Machine-learning estimates, not calculations

| formula | symmetry | system | method | Eb (energy cost of separating the pair) for (Al(C)-Se(C))^+1 formed from Al(C)^-1 + Se(C)^+2 [eV] |
|---|---|---|---|---|
| C | Fd-3m | Al on C's site next to Se on C's site | ML-predicted HSE | 2.48 |